These calculated values have been blurred a little, so none is exact

approximate HSE06 hybrid DFT run on Si (elemental silicon), pair made of hydrogen at an interstitial site and nitrogen at an interstitial site finished: complex binding energy (positive means attraction) for neutral defects = 2.86 eV
approximate HSE06 hybrid DFT run on rutile SnO2 (P42/mnm), Ta on Sn's site next to interstitial H finished: complex binding energy (positive means attraction) for Ta_Sn^• + H_i^• -> (Ta_Sn–H_i)^•• = -0.52 eV
approximate HSE06 hybrid DFT run on GaN (gallium mononitride), pair made of fluorine at the nitrogen position and indium at the gallium position finished: complex binding energy (positive means attraction) for F_N^× + In_Ga^× -> (F_N–In_Ga)^× = 0.6 eV
approximate HSE06 hybrid DFT run on β-gallia, pair made of hafnium at the gallium position and sulfur at the oxygen position finished: complex binding energy (positive means attraction) for Hf_Ga^• + S_O^•• -> (Hf_Ga–S_O)^••• = -1.2 eV
approximate HSE06 hybrid DFT run on HfZrO4 (Pc), Ta on Hf's site next to interstitial H, an ordered alloy (remark: some electrons of Ta_Hf–H_i(-6) may be the host's own; Ta_Hf–H_i(-6) may not be converged; the host may rearrange around Ta_Hf–H_i(-6); some electrons of Ta_Hf(-4) may be the host's own) finished: complex binding energy (positive means attraction) for Fermi energy at the conduction band edge = 0.43 eV
approximate HSE06 hybrid DFT run on wurtzite AlN (P63mc), Zn on Al's site next to a vacancy of N finished: complex binding energy (positive means attraction) for neutral defects = 5.17 eV
approximate HSE06 hybrid DFT run on Ge (germanium), pair made of a substitutional aluminum impurity and a substitutional nitrogen impurity finished: complex binding energy (positive means attraction) for Fermi energy at the valence band edge = 1.08 eV
approximate HSE06 hybrid DFT run on wurtzite beryllium monoxide, pair made of fluorine at the oxygen position and lithium at the beryllium position finished: complex binding energy (positive means attraction) for F_O^• + Li_Be^× -> (F_O–Li_Be)^• = 0.58 eV
approximate HSE06 hybrid DFT run on monoclinic zirconium oxide (P2_1/c), pair made of germanium at the zirconium position and lanthanum at the zirconium position finished: complex binding energy (positive means attraction) for Ge_Zr^× + La_Zr′ -> (Ge_Zr–La_Zr)′ = 0.74 eV
approximate HSE06 hybrid DFT run on A-lanthanum(III) oxide, pair made of fluorine at the oxygen position and the lanthanum vacancy (remark: F_O–v_La can rearrange into a lower defect) finished: complex binding energy (positive means attraction) for Fermi energy at mid-gap = 0.62 eV
approximate HSE06 hybrid DFT run on C (carbon) (Fd-3m), pair made of a substitutional germanium impurity and a substitutional sulfur impurity finished: complex binding energy (positive means attraction) for Ge_C^× + S_C^• -> (Ge_C–S_C)^• = -0.46 eV
approximate HSE06 hybrid DFT run on zinc-blende InP (F-43m), N on P's site next to a vacancy of P finished: complex binding energy (positive means attraction) for N_P^× + V_P^• -> (N_P–V_P)^• = -0.06 eV